Neural-network predictions (not first-principles results):

ML-r2SCAN+rVV10 run on amorphous Zn47Zr35Al18 oxide (remark: a learned potential made the glass) finished: density ρ = 5.1 g cm⁻³
ML-r2SCAN+rVV10 run on B16Nb11.3Si6.8O65.9 glass (remark: a learned potential made the glass) finished: density ρ = 2.9 g cm⁻³
ML-r2SCAN+rVV10 run on amorphous Si64Sn30Co6 oxide (remark: a learned potential made the glass) finished: density ρ = 3.5 g cm⁻³
ML-r2SCAN+rVV10 run on amorphous Ta55Ba30Al15 oxynitride with 36% N (remark: a learned potential made the glass) finished: density ρ = 6.9 g cm⁻³
ML-r2SCAN+rVV10 run on amorphous Nb57Ti25Ta12Ba6 oxide (remark: a learned potential made the glass) finished: density ρ = 4.8 g cm⁻³
ML-r2SCAN+rVV10 run on gallium-antimony-phosphorus-tellurium glass (17 at.% Ga, 16 at.% Sb, 5 at.% P and 62 at.% Te) (remark: a learned potential made the glass) finished: density ρ = 5.5 g cm⁻³
ML-r2SCAN+rVV10 run on Hf16.7Si15.6La6.6O34.2N26.9 glass (remark: a learned potential made the glass) finished: density ρ = 6.6 g cm⁻³
ML-r2SCAN meta-GGA run on non-crystalline Co6Fe3Ga (remark: a learned potential made the glass) finished: density ρ = 8.4 g cm⁻³
ML-r2SCAN+rVV10 run on amorphous Ba65Si35 oxynitride with 51% N (remark: a learned potential made the glass) finished: density ρ = 4.9 g cm⁻³
ML-r2SCAN meta-GGA run on amorphous Fe56B19Co13C12 (remark: a learned potential made the glass) finished: density ρ = 7.3 g cm⁻³
ML-r2SCAN+rVV10 run on Al34Si7.5B2.6O28N28 glass (remark: a learned potential made the glass) finished: density ρ = 3.0 g cm⁻³
ML-r2SCAN+rVV10 run on amorphous Sn83Zn17 oxide (remark: a learned potential made the glass) finished: density ρ = 6.5 g cm⁻³